C6H8K2O8 in P21/c, H vacancy
functional: ML-HSE06
remark: further charges may be stable
transition level above valence band (0/-1): 3.44 eV

K2 Na1 Sb1(0001) slab in P63/mmc, no. 194
functional: ML-r2SCAN+rVV10
ionization energy: 2.12 eV

Cd(0001) contact to single-layer phosphorene
functional: ML-r2SCAN+rVV10
unrelaxed work of separation: 0.54 J/m²

Na3BO3 in P21/c
functional: ML-r2SCAN
shear modulus: 26.7 GPa

B1 C1 Mn2 in Cmcm, no. 63
functional: ML-r2SCAN
plasma frequency: 3.09 eV

Na3PSe4 in Pm, (110) surface, from the bulk band edges
functional: ML-r2SCAN+rVV10
ionization energy: 4.50 eV

Co2 Mg1 N2(01-11) slab in P-3m1, no. 164
functional: ML-PBEsol
surface energy: 1.12 J/m2

RhIn contact on α-Ga2O3(11-20)
functional: ML-r2SCAN
interface energy: 1.28 J/m²

Cd1 Mg2 N2(1 1 0) slab in I4/mmm, no. 139
functional: ML-r2SCAN+rVV10
ionization energy: 4.39 eV

As2 Li3 S8 Tl5 in Amm2, no. 38
functional: ML-evGW0
predicted band gap: 2.60 eV

As4 Th3(0001) slab in R-3m, no. 166
functional: ML-r2SCAN
ionization energy: 5.16 eV

monolayer TiS3 on Cu(110)
functional: ML-r2SCAN+rVV10
unrelaxed work of separation: 1.51 J/m²

Al6 Fe6 Nb1(0001) slab in P6/mmm, no. 191
functional: ML-RPBE
adsorption energy of H by RPBE: -0.61 eV

Y2C(0001) contact on K3As(0001)
functional: ML-r2SCAN+rVV10 with HSE06 band edges
remark: this method failed a lab check
electron barrier: 0.07 eV

CsYSe4 in P4/nbm
functional: ML-r2SCAN
electronic permittivity by r2SCAN: 6.43

Mn9 O32 P8 in P-1, no. 2
functional: ML-r2SCAN+U and HSE06
static permittivity: 9.0

La3BiO6 in R-3, (3-2-12) surface
functional: ML-r2SCAN
adsorption energy of C by r2SCAN: 4.30 eV

MgPtZn2 in P21/c, Mg migration by the vacancy mechanism, path: the easiest
functional: ML-r2SCAN on a learned potential's paths
migration barrier: 1.34 eV

Sr2CdWO6 in Cm
functional: ML-r2SCAN+rVV10
bulk modulus: 131 GPa

Er2MnSi3 in Fddd
functional: ML-r2SCAN
energy of formation: -0.73 eV/atom

Fe3 Li1 O8 in Pnnm, no. 58
functional: ML-HSE06
predicted band gap: 0.61 eV

NiAl(110)/GaPO4(01−12) (berlinite type) stack
functional: ML-r2SCAN+rVV10
remark: this method failed a lab check
work of separation: 0.89 J/m²

BL Sb2S3 (SG #2)
functional: ML-r2SCAN+rVV10
remark: this method failed a lab check
work of separation: 0.291 J/m²

FeTi/a-HfO2 interface
functional: ML-r2SCAN
remark: a learned potential made the glass; this method failed a lab check
effective work function: 3.61 eV

magnesium phosphate hydroxide in P-1, no. 2
functional: ML-r2SCAN
hole mass: 7.1 m_e

Cu1 P1 S1 Sn1 in R3m, no. 160
functional: ML-HSE06 with spin–orbit coupling
mean electron mass: 0.183 m_e

Rh solute in Mo at 500 K
functional: ML-r2SCAN
free energy of segregation to grain boundaries: -1.27 eV

Yb3Ge5 contact on 4H-SiC(0001)
functional: ML-r2SCAN with HSE06 band edges
remark: this method failed a lab check
electron barrier: 1.23 eV

GaN channel with an a-Ge2Nb2O9 dielectric
functional: ML-r2SCAN with hybrid band edges
remark: a learned potential made the glass; this method failed a lab check
electron barrier: 1.14 eV

Cu1 Rh1 Sb2 Zn2 in I-42d, no. 122, point defect V_Zn^×, Zn-rich regime
functional: ML-r2SCAN+rVV10
defect formation energy: 0.88 eV

Al1 Pd1 Y3 in Cmcm, no. 63
functional: ML-r2SCAN
plasma frequency: 2.56 eV

Cu4 O12 P3(0 0 1) slab in P-1, no. 2
functional: ML-r2SCAN
ionization energy: 7.24 eV